Within ML-r2SCAN+rVV10 with HSE06 band edges, the orthorhombic BaTiO3(010)/orthorhombic SrZnO2(101) interface is found to have a valence band offset ΔEv (positive if lower in SrZnO2) of -0.7 eV.
I4/mmm La2O2Te(103) on F-43m InSb(110) was studied in ML-r2SCAN+rVV10 with HSE06 band edges, where its valence band offset ΔEv (positive if lower in InSb) equals -0.9 eV.
the hexagonal CdS(10-10)/pyrite-type RuSe2(100) interface was studied in ML-r2SCAN+rVV10 with HSE06 band edges, where its valence band offset ΔEv (positive if lower in RuSe2) equals -0.6 eV.
Cc Cu2SiSe3(010) on P-3m1 CaZn2P2(10-11) was studied in ML-r2SCAN+rVV10 with HSE06 band edges, where its valence band offset ΔEv (positive if lower in CaZn2P2) equals -0.3 eV.
the half-Heusler HoAuSn(100)/cubic CaO(100) interface was studied in ML-r2SCAN+rVV10 with HSE06 band edges (remark: 4f levels left out), where its valence band offset ΔEv (positive if lower in CaO) equals 3.2 eV.
P4/nmm ThOS(001) on C2/m SrBi2O4(100) was studied in ML-r2SCAN+rVV10 with HSE06 band edges, where its valence band offset ΔEv (positive if lower in SrBi2O4) equals -0.7 eV.
the tetragonal GeO2(110)/InSe(0001) [P63/mmc] interface was studied in ML-r2SCAN+rVV10 with HSE06 band edges, where its valence band offset ΔEv (positive if lower in InSe) equals -3.5 eV.
Within ML-r2SCAN+rVV10 with HSE06 band edges, the cubic ZnS(110)/rhombohedral Al2O3(01-12) interface is found to have a valence band offset ΔEv (positive if lower in Al2O3) of 2.4 eV.
Within ML-r2SCAN+rVV10 with HSE06 band edges, the chalcopyrite AgGaTe2(101)/hexagonal Al5C3N(0001) interface is found to have a valence band offset ΔEv (positive if lower in Al5C3N) of 0.4 eV.
the cubic MgRh2O4(111)/enargite-type Cu3PSe4(010) interface was studied in ML-r2SCAN+rVV10 with HSE06 band edges, where its valence band offset ΔEv (positive if lower in Cu3PSe4) equals -0.8 eV.
Within ML-r2SCAN+rVV10 with HSE06 band edges, the cubic SrS(100)/cubic AgCl(100) interface is found to have a valence band offset ΔEv (positive if lower in AgCl) of 0.0 eV.
Within ML-r2SCAN+rVV10 with HSE06 band edges, the sillenite Bi12GeO20(110)/orthorhombic Ba2PdF6(100) interface is found to have a valence band offset ΔEv (positive if lower in Ba2PdF6) of 1.0 eV.
the tetragonal Cu2ZnSiTe4(103)/cuprite Cu2O(111) interface, coincidence cell 2 was studied in ML-r2SCAN+rVV10 with HSE06 band edges, where its valence band offset ΔEv (positive if lower in Cu2O) equals 0.7 eV.
the orthorhombic CsCuO(100)/orthorhombic GeAsSe(001) interface was studied in ML-r2SCAN+rVV10 with HSE06 band edges, where its valence band offset ΔEv (positive if lower in GeAsSe) equals 1.4 eV.
the apatite Ca5P3O12F(11-20)/zircon-type ZrSiO4(100) interface was studied in ML-r2SCAN+rVV10 with HSE06 band edges, where its valence band offset ΔEv (positive if lower in ZrSiO4) equals 0.2 eV.
the hexagonal Sc2O2S(0001)/orthorhombic Bi2TeO6(010) interface was studied in ML-r2SCAN+rVV10 with HSE06 band edges, where its valence band offset ΔEv (positive if lower in Bi2TeO6) equals 1.3 eV.
the tetragonal ZnGeAs2(110)/β-ZrMo2O8(001) interface was studied in ML-r2SCAN+rVV10 with HSE06 band edges, where its valence band offset ΔEv (positive if lower in ZrMo2O8) equals 3.8 eV.
Fm-3m KBr(100) on Ima2 Sr2In2O5(100) was studied in ML-r2SCAN+rVV10 with HSE06 band edges, where its valence band offset ΔEv (positive if lower in Sr2In2O5) equals -2.3 eV.
the orthorhombic InBr(010)/SiO2(001) [I-42d] interface was studied in ML-r2SCAN+rVV10 with HSE06 band edges, where its valence band offset ΔEv (positive if lower in SiO2) equals 4.6 eV.
R-3 ZnPtF6(01-12) on Pca21 ZrO2(100), fit 2 was studied in ML-r2SCAN+rVV10 with HSE06 band edges, where its valence band offset ΔEv (positive if lower in ZrO2) equals -0.5 eV.
Within ML-r2SCAN+rVV10 with HSE06 band edges, the cubic Li3Sb(110)/orthorhombic Sr2Ta2O7(010) interface is found to have a valence band offset ΔEv (positive if lower in Sr2Ta2O7) of 4.2 eV.
Within ML-r2SCAN+rVV10 with HSE06 band edges, P63mc AlN(10-10) on P-3m1 HfS2(0001) is found to have a valence band offset ΔEv (positive if lower in HfS2) of 0.0 eV.
the hexagonal BN(0001)/rhombohedral Al2O3(01-12) interface was studied in ML-r2SCAN+rVV10 with HSE06 band edges, where its valence band offset ΔEv (positive if lower in Al2O3) equals 1.2 eV.
Within ML-r2SCAN+rVV10 with HSE06 band edges, Cmc21 SrBi2Ta2O9(100) on Cmcm BaZnOS(010) is found to have a valence band offset ΔEv (positive if lower in BaZnOS) of -1.3 eV.
the orthorhombic Rb2Se3(110)/rhombohedral YOF(0001) interface was studied in ML-r2SCAN+rVV10 with HSE06 band edges, where its valence band offset ΔEv (positive if lower in YOF) equals 2.8 eV.
Within ML-r2SCAN+rVV10 with HSE06 band edges, Fm-3m CeO2(110) on P63mc AlN(11-20) is found to have a valence band offset ΔEv (positive if lower in AlN) of -1.3 eV.
Within ML-r2SCAN+rVV10 with HSE06 band edges, the rhombohedral GeTe(11-20)/monoclinic Y2SiO5(20-1) interface is found to have a valence band offset ΔEv (positive if lower in Y2SiO5) of 3.9 eV.
the rhombohedral PrAlO3(11-20)/tetragonal BaSrTi2O6(110) [perovskite (100)] interface was studied in ML-r2SCAN+rVV10 with HSE06 band edges (remark: 4f levels left out), where its valence band offset ΔEv (positive if lower in BaSrTi2O6) equals -0.4 eV.
the tetragonal Ba2ZnN2(110)/cubic SrTiO3(100) interface was studied in ML-r2SCAN+rVV10 with HSE06 band edges, where its valence band offset ΔEv (positive if lower in SrTiO3) equals 1.4 eV.
the tetragonal PbClF(001)/KScSe2(10-14) [R-3m] interface was studied in ML-r2SCAN+rVV10 with HSE06 band edges, where its valence band offset ΔEv (positive if lower in KScSe2) equals -2.6 eV.
Within ML-r2SCAN+rVV10 with HSE06 band edges, the trigonal SiO2(10-10)/cubic Li2AgSb(110) interface is found to have a valence band offset ΔEv (positive if lower in Li2AgSb) of -5.3 eV.
the monoclinic SrSiO3(10-1)/trigonal GeO2(10-11) interface was studied in ML-r2SCAN+rVV10 with HSE06 band edges, where its valence band offset ΔEv (positive if lower in GeO2) equals 0.9 eV.